tetragonal zinc germanium arsenide (110)/monoclinic AlGa3N4(010) [wurtzite (11-20)] heterointerface by ML-r²SCAN+rVV10 with HSE06 band edges => valence offset (film less substrate) 1.8 eV